Estimates from a network trained on simulations.

amorphous SiO<sub>2</sub>/HfO<sub>2</sub> interface modified by an oxide layer of 75 at.% Be and 25 at.% P on a cation basis / ML-r2SCAN meta-GGA (remark: a learned potential made the glass; this method failed a lab check; the HfO2 is largely crystalline) / threshold voltage shift 0.02 V
amorphous SiO<sub>2</sub>/HfO<sub>2</sub> interface modified by an oxide layer of 75 at.% B and 25 at.% W on a cation basis / ML-r2SCAN meta-GGA (remark: a learned potential made the glass; this method failed a lab check; the HfO2 is largely crystalline) / threshold voltage shift -0.20 V
amorphous SiO<sub>2</sub>/HfO<sub>2</sub> interface modified by an oxide layer of 75 at.% Sn and 25 at.% Ga on a cation basis / ML-r2SCAN meta-GGA (remark: a learned potential made the glass; this method failed a lab check; the HfO2 is largely crystalline) / threshold voltage shift 0.02 V
amorphous SiO<sub>2</sub>/HfO<sub>2</sub> interface modified by an oxide layer of 75 at.% W and 25 at.% Sc on a cation basis / ML-r2SCAN meta-GGA (remark: a learned potential made the glass; this method failed a lab check; the HfO2 is largely crystalline) / threshold voltage shift -0.16 V